Learned estimates of DFT results:

We ran ML-r²SCAN with HSE06 band edges on W on the Y site (WY) in YWN3 (space group C2/c, monoclinic) (at the allowed chemical potentials that minimize its formation energy) (remark: further charges may be stable) and found that its formation energy (E_F = E_g/2) is 1.57 eV. When Ta3Pd4 (space group P4/mmm) is calculated with ML-r²SCAN+rVV10, quasi-harmonic to first order, the mean linear thermal expansion coefficient at 300 K from r2SCAN is 8.1 ppm/°C. When PtSiBi (space group C2/m, monoclinic) is calculated with ML-r²SCAN, the intrinsic resistivity at 300 K is 26.0 μΩ-cm. We ran ML-r²SCAN on Ag4(SeO4)W (space group P213, cubic) and found that its formation enthalpy is -0.95 eV atom⁻¹.